Learned estimates of DFT results for materials that may not exist (not calculations)

compound  theory  remark  result
TaO1.82N0.45 on SiGe  ML-r2SCAN with hybrid band edges  a learned potential made the glass; this method failed a lab check  conduction band offset (CBO, Ta1O1.82N0.45 minus SiGe) 0.66 eV
Y0.6Zn0.4O1.3 on 4H-SiC  ML-r2SCAN with hybrid band edges  a learned potential made the glass; this method failed a lab check  conduction band offset (CBO, Y0.6Zn0.4O1.3 minus 4H-SiC) -0.73 eV
Be0.6Ti0.4O1.4 on Si  ML-r2SCAN with hybrid band edges  a learned potential made the glass; this method failed a lab check  conduction band offset (CBO, Be0.6Ti0.4O1.4 minus Si) 0.53 eV
HfSiO4 on GaSb  ML-r2SCAN with hybrid band edges  a learned potential made the glass; this method failed a lab check  conduction band offset (CBO, HfSiO4 minus GaSb) 3.03 eV
amorphous Al0.6La0.4O1.5 on InGaAs2  ML-r2SCAN with hybrid band edges  a learned potential made the glass; this method failed a lab check  conduction band offset (CBO, Al0.6La0.4O1.5 minus InGaAs2) 3.05 eV
amorphous La0.8Zr0.2O1.6 on monolayer WSe2  ML-r2SCAN with hybrid band edges  a learned potential made the glass; this method failed a lab check  conduction band offset (CBO, La0.8Zr0.2O1.6 minus WSe2) 2.98 eV
Ta0.5Sr0.5N1.17 on GaN  ML-r2SCAN with hybrid band edges  a learned potential made the glass; this method failed a lab check  conduction band offset (CBO, Ta0.5Sr0.5N1.17 minus GaN) 1.05 eV
Hf0.6La0.4O1.8 on Ga2AsSb  ML-r2SCAN with hybrid band edges  a learned potential made the glass; this method failed a lab check  conduction band offset (CBO, Hf0.6La0.4O1.8 minus Ga2AsSb) 2.58 eV
Sn0.6Nb0.4O2.2 on GaN  ML-r2SCAN with hybrid band edges  a learned potential made the glass; this method failed a lab check  conduction band offset (CBO, Sn0.6Nb0.4O2.2 minus GaN) 0.00 eV
Ga0.9Ti0.1O1.13N0.28 on 1L WSe2  ML-r2SCAN with hybrid band edges  a learned potential made the glass; this method failed a lab check  conduction band offset (CBO, Ga0.9Ti0.1O1.13N0.28 minus WSe2) -0.39 eV
amorphous TiO2 on Ge  ML-r2SCAN with hybrid band edges  a learned potential made the glass; this method failed a lab check  conduction band offset (CBO, TiO2 minus Ge) 1.06 eV
Al0.5Ti0.5O1.07N0.46 on GaN  ML-r2SCAN with hybrid band edges  a learned potential made the glass; this method failed a lab check  conduction band offset (CBO, Al0.5Ti0.5O1.07N0.46 minus GaN) 0.69 eV
Ti0.9Si0.1O2 on Ge  ML-r2SCAN with hybrid band edges  a learned potential made the glass; this method failed a lab check  conduction band offset (CBO, Ti0.9Si0.1O2 minus Ge) 1.24 eV
Zr0.7Si0.3O1.45N0.36 on 4H-SiC  ML-r2SCAN with hybrid band edges  a learned potential made the glass; this method failed a lab check  conduction band offset (CBO, Zr0.7Si0.3O1.45N0.36 minus 4H-SiC) 0.45 eV
Ti0.6Si0.4O2 on InAlAs2  ML-r2SCAN with hybrid band edges  a learned potential made the glass; this method failed a lab check  conduction band offset (CBO, Ti0.6Si0.4O2 minus InAlAs2) 1.00 eV
Ge0.6Hf0.4O2 on 4H-SiC  ML-r2SCAN with hybrid band edges, after melting in r2SCAN  this method failed a lab check  conduction band offset (CBO, Ge0.6Hf0.4O2 minus 4H-SiC) 0.46 eV
Gd2O3 on 4H-SiC  ML-r2SCAN with hybrid band edges  a learned potential made the glass; this method failed a lab check  conduction band offset (CBO, Gd2O3 minus 4H-SiC) -0.31 eV
Al0.6Nb0.4O1.9 on 4H-SiC  ML-r2SCAN with hybrid band edges  a learned potential made the glass; this method failed a lab check  conduction band offset (CBO, Al0.6Nb0.4O1.9 minus 4H-SiC) 0.14 eV
Sc0.7Al0.3O1.5 on 4H-SiC  ML-r2SCAN with hybrid band edges  a learned potential made the glass; this method failed a lab check  conduction band offset (CBO, Sc0.7Al0.3O1.5 minus 4H-SiC) 0.89 eV
Sn0.8P0.2O2.1 on 1L MoS2  ML-r2SCAN with hybrid band edges  a learned potential made the glass; this method failed a lab check  conduction band offset (CBO, Sn0.8P0.2O2.1 minus MoS2) -1.02 eV
amorphous Sc0.6Tb0.4O1.5 on GaSb  ML-r2SCAN with hybrid band edges  a learned potential made the glass; this method failed a lab check; 4f levels left out  conduction band offset (CBO, Sc0.6Tb0.4O1.5 minus GaSb) 2.24 eV
ZrSe2 on InAlAs2  ML-r2SCAN with hybrid band edges  a learned potential made the glass; this method failed a lab check  conduction band offset (CBO, ZrSe2 minus InAlAs2) 0.81 eV
As0.7Sm0.3O2.2 on 4H-SiC  ML-r2SCAN with hybrid band edges  a learned potential made the glass; this method failed a lab check; 4f levels left out  conduction band offset (CBO, As0.7Sm0.3O2.2 minus 4H-SiC) 0.72 eV
Tm0.8Ta0.2O1.7 on GaN  ML-r2SCAN with hybrid band edges  a learned potential made the glass; this method failed a lab check; 4f levels left out  conduction band offset (CBO, Tm0.8Ta0.2O1.7 minus GaN) 1.63 eV
Nd2Hf2O7 on SiGe  ML-r2SCAN with hybrid band edges  a learned potential made the glass; this method failed a lab check; 4f levels left out  conduction band offset (CBO, Nd2Hf2O7 minus SiGe) 2.17 eV
Nd0.5Si0.5O1.5N0.17 on GaN  ML-r2SCAN with hybrid band edges  a learned potential made the glass; this method failed a lab check; 4f levels left out  conduction band offset (CBO, Nd0.5Si0.5O1.5N0.17 minus GaN) 2.47 eV
Zr0.8Sc0.2O1.9 on InGaSb2  ML-r2SCAN with hybrid band edges  a learned potential made the glass; this method failed a lab check  conduction band offset (CBO, Zr0.8Sc0.2O1.9 minus InGaSb2) 2.49 eV
Al0.6Hf0.4O1.24N0.31 on 4H-SiC  ML-r2SCAN with hybrid band edges  a learned potential made the glass; this method failed a lab check  conduction band offset (CBO, Al0.6Hf0.4O1.24N0.31 minus 4H-SiC) 0.71 eV
Hf0.7P0.3O2.15 on 4H-SiC  ML-r2SCAN with hybrid band edges  a learned potential made the glass; this method failed a lab check  conduction band offset (CBO, Hf0.7P0.3O2.15 minus 4H-SiC) 1.81 eV
HfZnO3 on 4H-SiC  ML-r2SCAN with hybrid band edges  a learned potential made the glass; this method failed a lab check  conduction band offset (CBO, HfZnO3 minus 4H-SiC) -0.15 eV
Ta0.8Hf0.2O2.4 on GaN  ML-r2SCAN with hybrid band edges  a learned potential made the glass; this method failed a lab check  conduction band offset (CBO, Ta0.8Hf0.2O2.4 minus GaN) 1.36 eV
Zr0.7Y0.3O1.35N0.34 on GaN  ML-r2SCAN with hybrid band edges  a learned potential made the glass; this method failed a lab check  conduction band offset (CBO, Zr0.7Y0.3O1.35N0.34 minus GaN) 1.00 eV